Surrogate-model predictions

Crystal & Method & Remark & Ideal work of separation [J/m^2] \\
\hline
P63/mmc CuScO2(10-10) on P63/mmc WS2(0001) & estimated r²SCAN+rVV10 & - & 0.29 \\
cubic TaN(100) deposited on cubic CdSe(100) & estimated r²SCAN+rVV10 & this method failed a lab check: work of separation & 1.1 \\
C2/m Pt3Si(110) on P6/mmm BaAg5(11-21) & estimated r²SCAN+rVV10 & - & 2.44 \\
Cr(110) on WSi2(101) (molybdenum disilicide structure) & estimated r²SCAN+rVV10 & this method has passed no lab check, and failed one on pairs that react & 4.06 \\
La(111)/CuAl2-structured Ta2B(101) & estimated r²SCAN+rVV10 & this method has passed no lab check, and failed one on pairs that react & 3.1 \\
trigonal PtSe2(0001) deposited on cubic SnF3(111) & estimated r²SCAN+rVV10 & this method failed a lab check: work of separation & 0.18 \\
hexagonal Ti2InN(0001) deposited on cubic Ca(111) & estimated r²SCAN+rVV10 & - & 2.37 \\
hexagonal MoTe2(0001) deposited on trigonal CaCd2P2(0001) & estimated r²SCAN+rVV10 & - & 0.47 \\
cubic AgCl(100) deposited on kesterite Cu2ZnSnS4(100) & estimated r²SCAN+rVV10 & - & 0.66 \\
γ′-Cu3Al(001) deposited on cubic Nb3Ge(100) & estimated r²SCAN+rVV10 & - & 3.19 \\
tetragonal CuGaSe2(101) deposited on orthorhombic BaI2(001) & estimated r²SCAN+rVV10 & - & 0.31 \\
Fm-3m ZrN(100) on Pmmn Ag3Sn(001) & estimated r²SCAN+rVV10 & - & 1.48 \\